# Values estimated by a neural network for known or invented materials (not simulated directly)

## (0001)-oriented Rh7Pt surface [P-6m2, no. 187]
an ML model of the study of adsorption in HSE06 (starting from r2SCAN's structures) results
adsorption energy of CO by HSE06: -2.16 eV

## (30-2)-oriented HfGaCoSi2 surface [C2, no. 5]
ML-RPBE results
adsorption energy of H by RPBE: -0.41 eV

## (100)-oriented GdNb3O9 surface [P21/m, no. 11]
ML-RPBE results
adsorption energy of H by RPBE: 0.50 eV

## Ru11Nb5 [Pm-3m], (110) surface
ML-RPBE results
adsorption energy of H by RPBE: -0.66 eV